compound	space group	system	method	remark	result
tetragonal SrS3	P-42_1m, No. 113	(101) face	ML-r2SCAN+rVV10	-	valence band maximum below the vacuum level 4.84 eV
In0.1875Al0.8125N/In0.125Al0.3125Ga0.5625N on AlN(0001)	-	-	ML-HSE06 + spin-orbit coupling	this method failed a lab check	conduction band offset (In0.125Al0.3125Ga0.5625N relative to In0.1875Al0.8125N) -0.30 eV
Ba2Sr2Ge3O10	P21/m	interstitial Ge	ML-HSE06 hybrid DFT	further charges may be stable	(+/0) charge transition level above the VBM 3.71 eV
orthorhombic Au5RhY6	Immm, No. 71	(130) face	ML-r2SCAN meta-GGA	-	CO adsorption energy (r2SCAN) -1.87 eV
ZnS0.25Se0.6875Te0.0625–In0.375Al0.1875Ga0.4375As heterointerface, pseudomorphic on In0.5Al0.5P(001)	-	-	ML-HSE06 + spin-orbit coupling	this method failed a lab check	valence band offset (ZnS0.25Se0.6875Te0.0625 relative to In0.375Al0.1875Ga0.4375As) -0.86 eV
InHCl2	Pnma	-	ML-G0W0 with spin-orbit coupling	-	estimated Eg 4.85 eV
tetragonal CuBi2AgO2S2	P-4m2, No. 115	-	ML-HSE06 hybrid DFT	-	high-frequency dielectric constant ε∞ 8.8
monoclinic HoLiRb2F6	P2_1/c, No. 14	-	ML-r2SCAN meta-GGA	-	compression modulus 39.2 GPa
trigonal LiGeSbSe3	P3m1, No. 156	carriers: electrons	ML-HSE06 with spin-orbit coupling where it matters, over all directions	-	electron effective mass 0.235 m_e
hexagonal Mg3NaB	P6/mmm, No. 191	(10-11) face	ML-r2SCAN meta-GGA	-	vacuum work function 3.13 eV
PbSbTe3	P21/m	-	ML-r2SCAN meta-GGA	-	ΔEf -0.17 eV atom⁻¹
tetragonal GeO2(110) with a cubic BaZrO3(110) overlayer	-	-	ML-r2SCAN+rVV10	this method failed a lab check	work of separation per unit area 1.54 J/m²
amorphous Al47Ni31Hf22 oxynitride with 38% N	-	-	ML-r2SCAN meta-GGA	a learned potential made the glass	static dielectric constant ε0 14.1
Zn0.75Hg0.25Se–Mg0.9375Hg0.0625S heterointerface, pseudomorphic on Al0.75Ga0.25As(001)	-	-	ML-HSE06 + spin-orbit coupling	this method failed a lab check	conduction band offset (Hg0.0625Mg0.9375S relative to Hg0.25Zn0.75Se) 0.82 eV
non-crystalline Si34Te19Se47	-	-	ML-r2SCAN with HSE06's shift	a learned potential made the glass; this method failed a lab check	estimated band gap energy by the Tauc method 1.92 eV
RuAl(110)/caesium chloride-type RuSi(110)	-	-	ML-r2SCAN+rVV10	this method failed a lab check	interface separation energy 4.24 J/m²